However they are worded, all statements below give machine-learned estimates of the named method's results, not calculations or measurements. Some random noise has been added.

The ML-estimated r2SCAN+rVV10 functional places the relaxed work of adhesion for a film of Na(110) on Sn-ended 211 MAX-type Zr2SnC(0001) with O impurities at 9.7e14 cm⁻² at the interface (remark: this method has passed no lab check, and failed one on pairs that react) at 1.41 J/m².
In this work, the relaxed work of adhesion for Be(0001) on B-ended TaB2(0001) (aluminium diboride structure) with 3.5 atoms of H per square nanometre between them (remark: this method has passed no lab check, and failed one on pairs that react) at the ML-estimated r2SCAN+rVV10 level is about 1.9 J/m2.
For the Nb(110)/S-ended Ti2SC(0001) (211 MAX structure) stack with B impurities at 4.5e14 cm⁻² between the layers (remark: this method has passed no lab check, and failed one on pairs that react), the separation energy per unit area (after relaxation, impurity kept on the side that minimizes the energy) at the ML-estimated r2SCAN+rVV10 level of theory is 2.5 J/m².
For the work of separation after relaxation of Ag(111) on OsB2(210) (ruthenium diboride structure) with 11.3 O atoms per square nanometre trapped beneath the film (remark: not checked against measurements), ML-estimated r2SCAN yields about 0.5 J/m².
What does ML-estimated r2SCAN give for the film-substrate work of separation (including relaxation, with the impurity remaining on the surface where it is more stable) of a film of Zn(0001) on β-NaFeO2-type LiGaO2(100) with 3.2 atoms of Cl per square nanometre at the interface (remark: not checked against measurements)? 1.00 J/m².
The entry for a layer of Cu(001) on a substrate of TiSi-ended Mn5Si3-type Ti5Si3(10-11) with 0.74 ML of H sandwiched between them (remark: not checked against measurements) records the ML-estimated r2SCAN relaxed work of separation as 1.9 J/m².
ML-estimated r2SCAN relaxed work of separation for the Cu3Au(111)/rutile-type IrO2(110) stack with Mn at an areal density of 5.0 nm^-2 between the layers (remark: not checked against measurements): about 1.8 J/m².
The film-substrate work of separation (including relaxation, with the impurity remaining on the surface where it is more stable) obtained with ML-estimated r2SCAN+rVV10 for Bi(0001) bonded to V-ended V2AlC(0001) (211 MAX structure) with 1.57 ML of B in between (remark: this method has passed no lab check, and failed one on pairs that react) is 1.44 J/m2.
For FeB-type TiSi(210) covered first with Cl at a dose of 5.5e14 cm^-2 and then with CuAu(101) (remark: not checked against measurements), the relaxed separation work (lower of the values for leaving the impurity on the film or on the substrate) expected from ML-estimated r2SCAN is 0.2 J/m2.
Note that the ML-estimated r2SCAN+rVV10 relaxed film-substrate work of separation for Cr(110) in contact with Zr-ended 211 MAX-type Zr2SnC(0001) across an interface containing O at an areal density of 2.0 nm^-2 (remark: this method has passed no lab check, and failed one on pairs that react) is about 3.7 J/m².
Note on an overlayer of CuPd(110) on VN(001) (rock salt structure) with a sheet density of 1.2e15 Cl atoms per cm² at the buried interface (remark: this method has passed no lab check, and failed one on pairs that react): film-substrate work of separation (including relaxation, with the impurity remaining on the surface where it is more stable) with ML-estimated r2SCAN+rVV10 is 1.54 J/m².
Next is the Pd(001)/YTaO4(010) (M′-fergusonite structure) interface with Cl at a coverage of 1 ML (remark: this method failed a lab check: a work of adhesion's change between two substrates), where ML-estimated r2SCAN+rVV10 puts the work of separation (relaxed separated slabs minus the joined interface, per unit area, with the impurity on its preferred side) at 0.3 J/m².
Next is the TiN(001)/molybdenum disilicide-type WSi2(001) interface with N at a coverage of 0.50 ML (remark: this method has passed no lab check, and failed one on pairs that react), where ML-estimated r2SCAN+rVV10 puts the work of separation (relaxed, with the impurity staying on whichever surface gives the lower energy) at 0.4 J/m2.
